These calculated values have been blurred a little, so none is exact

Task: estimate the approximate HSE06 hybrid DFT result for Zn on In's site next to a vacancy of In in zinc-blende InP (space group F-43m) (remark: Zn_In–v_In(0) can rearrange into a lower defect; the host may rearrange around Zn_In–v_In(0); Zn_In–v_In can rearrange into a lower defect; v_In(0) can rearrange into a lower defect; the host may rearrange around v_In(0); v_In can rearrange into a lower defect).
Answer: association energy for Zn_In (q = -1) + V_In (q = 0) + h⁺ → (Zn_In–V_In) (q = 0) (positive if bound) 1.82 eV